Surrogate-model predictions

At the estimated r2SCAN+rVV10 level, AgMg(110) deposited on Sn-terminated Ti2SnC(0001) (remark: this method has passed no lab check, and failed one on pairs that react) shows a work of separation W_sep of 1.8 J m-2.

At the estimated r2SCAN+rVV10 level, a cubic TlBr(110)/monoclinic Cu2SnS3(010) junction shows a work of separation W_sep of 0.6 J m-2.

According to estimated r2SCAN+rVV10, P6/mmm YSi2(11-20) on 4H SiC(11-20) (remark: this method failed a lab check: work of separation) has a work of separation W_sep of 2 J m-2.

At the estimated r2SCAN+rVV10 level, a trigonal Ag2F(10-10)/cubic FeRh(100) junction shows a work of separation W_sep of 3.2 J m-2.